Formula  Case  Theory  E_mig [eV]
beta-NaFeO2-type cadmium germanium nitride  Cd vacancy (V_Cd) diffusion, ion charge: 2, path: the easiest  ML-r²SCAN on a learned potential's paths  0.91